Predictions of a model fitted to DFT for possibly hypothetical materials (not calculations)

rhombohedral MoS2(0001)/BaSnO3(100) | ML-r2SCAN+rVV10 (remark: this method failed a lab check) | work of separation 0.5 J/m²
copper (Cu) [No. 217], dilute limit of Hf doping | ML-r2SCAN | heat of solution from its element 0.5 eV